Values estimated by a neural network for known or invented materials:

We ran ML-r2SCAN+rVV10 on Cs₃Na₂Ca₃Np₂Se₁₀ [No. 1] and found that its hole effective mass is 7 mₑ.
We ran ML-r2SCAN+rVV10 on Sr₅SnTe₆ [No. 12] and found that its hole effective mass is 2.2 mₑ.
When Cs₂TaSI₅ [No. 107] is calculated with ML-r2SCAN+rVV10, the hole effective mass is 1.0 mₑ.
We ran ML-DFT (r2SCAN) on Mn2InTaO6 [Pmm2] and found that its hole effective mass is 5 mₑ.